Estimated by a model fitted to DFT

zinc monoselenide, Co at an interstitial site next to Be at an interstitial site by ML-predicted DFT-HSE06 (remark: shallow levels aren't counted) => (+/0) charge transition level above the VBM 2.4 eV
polar orthorhombic hafnium(IV) oxide in Pca2₁, Sn substituting for Hf next to Mg substituting for Hf by surrogate DFT-HSE06 (remark: shallow levels aren't counted) => (0/2-) charge transition level above the VBM 1.29 eV
zinc monoxide, Ni at an interstitial site next to C substituting for Zn by ML-predicted DFT-HSE06 (remark: shallow levels aren't counted) => (2+/+) charge transition level above the VBM 1.91 eV
corundum (aluminum(III) oxide), S substituting for O next to Cd substituting for Al by ML-estimated DFT-HSE06 (remark: shallow levels aren't counted) => (+/0) charge transition level above the VBM 2.13 eV
α-tin(II) oxide in P4/nmm, Cr at an interstitial site next to P substituting for O by ML-predicted DFT-HSE06 (remark: shallow levels aren't counted) => (2+/+) charge transition level above the VBM 0.4 eV
aluminium nitride, Y substituting for Al next to Mn substituting for Al by ML-estimated DFT-HSE06 (remark: shallow levels aren't counted) => (2+/+) charge transition level above the VBM 0.66 eV
beta-trisilicon tetranitride in P6₃/m, Fe at an interstitial site next to a Si antisite on the N site by ML-predicted DFT-HSE06 (remark: shallow levels aren't counted) => (0/-) charge transition level above the VBM 4.11 eV
hafnon (hafnium(IV) silicate), Re substituting for Si next to In substituting for Si by ML-predicted DFT-HSE06 (remark: shallow levels aren't counted) => (2-/3-) charge transition level above the VBM 6.69 eV
monoclinic ZrO2 in P21/c, In on Zr's site next to Mn on Zr's site by surrogate DFT-HSE06 (remark: shallow levels aren't counted) => (0/-) charge transition level above the VBM 1.31 eV
2H-tungsten(IV) selenide in P6₃/mmc, Nb substituting for W next to Be substituting for W by estimated DFT-HSE06 (remark: shallow levels aren't counted) => (-/2-) charge transition level above the VBM 0.83 eV
elemental silicon, Cr at an interstitial site next to Co at an interstitial site by estimated DFT-HSE06 (remark: shallow levels aren't counted) => (2+/+) charge transition level above the VBM 0.43 eV
ordered Hf₀.₅Zr₀.₅O₂ in Pc, Mg substituting for Hf next to In substituting for Hf, alloy with ordered site occupancy by estimated DFT-HSE06 (remark: shallow levels aren't counted) => (0/-) charge transition level above the VBM 0.97 eV
disilicon dinitride oxide in Cmc2₁, Ti substituting for Si next to As substituting for Si by estimated DFT-HSE06 (remark: shallow levels aren't counted) => (2-/3-) charge transition level above the VBM 6.48 eV
h-boron nitride in P6₃/mmc, O substituting for N next to La substituting for B by surrogate DFT-HSE06 (remark: shallow levels aren't counted) => (2+/+) charge transition level above the VBM 0.05 eV
zinc-blende GaAs in F-43m, Fe on Ga's site next to S on As's site by surrogate DFT-HSE06 (remark: shallow levels aren't counted) => (+/0) charge transition level above the VBM 0.04 eV
gallium mononitride, Fe at an interstitial site next to Li substituting for Ga by estimated DFT-HSE06 (remark: shallow levels aren't counted) => (+/0) charge transition level above the VBM 1.3 eV
tetragonal rutile tin(IV) oxide, Ti substituting for Sn next to N substituting for O by ML-DFT-HSE06 (remark: shallow levels aren't counted) => (4+/3+) charge transition level above the VBM 0.72 eV
4H-SiC in P63mc, Pd on C's site next to interstitial H by estimated DFT-HSE06 (remark: shallow levels aren't counted) => (0/-) charge transition level above the VBM 2.03 eV
α-quartz silicon(IV) oxide in P3₂21, O interstitial next to B substituting for Si by ML-predicted DFT-HSE06 (remark: shallow levels aren't counted) => (-/3-) charge transition level above the VBM 5.49 eV
bixbyite diindium trioxide in Ia3̄, H at an interstitial site next to Ca substituting for In by surrogate DFT-HSE06 (remark: shallow levels aren't counted) => (+/0) charge transition level above the VBM 0.33 eV
rutile (titanium(IV) oxide), Si substituting for Ti next to Ni substituting for Ti by estimated DFT-HSE06 (remark: shallow levels aren't counted) => (+/0) charge transition level above the VBM 0.47 eV
cubic scandium sesquioxide in Ia3̄, Ta substituting for Sc next to F substituting for O by estimated DFT-HSE06 (remark: shallow levels aren't counted) => (0/-) charge transition level above the VBM 5.11 eV
2H-WS2 in P63/mmc, Mg on W's site next to interstitial Na by ML-DFT-HSE06 (remark: shallow levels aren't counted) => (0/-) charge transition level above the VBM 0.15 eV
C in Fd-3m, Lu on C's site next to P on C's site by surrogate DFT-HSE06 (remark: shallow levels aren't counted) => (+/0) charge transition level above the VBM 2.1 eV
CuAu-I ordered In₀.₅Ga₀.₅As, Na substituting for In next to Lu substituting for Ga, alloy with ordered site occupancy by ML-estimated DFT-HSE06 (remark: shallow levels aren't counted) => (0/-) charge transition level above the VBM 0.11 eV
cubic Y2O3 in Ia-3, Sc on Y's site next to interstitial C by estimated DFT-HSE06 (remark: shallow levels aren't counted) => (4+/2+) charge transition level above the VBM 2.38 eV
zinc-blende GaP in F-43m, Mo on Ga's site next to a vacancy of Ga by estimated DFT-HSE06 (remark: shallow levels aren't counted) => (+/0) charge transition level above the VBM 0.19 eV
germanium, substitutional S dopant next to a substitutional La dopant by ML-DFT-HSE06 (remark: shallow levels aren't counted) => (0/-) charge transition level above the VBM 0.59 eV
CaF2 in Fm-3m, Ge on Ca's site next to I on F's site by estimated DFT-HSE06 (remark: shallow levels aren't counted) => (0/2-) charge transition level above the VBM 7.59 eV
hexagonal La2O3 in P-3m1, Cl on O's site next to a vacancy of La by ML-estimated DFT-HSE06 (remark: shallow levels aren't counted) => (2+/0) charge transition level above the VBM 1.03 eV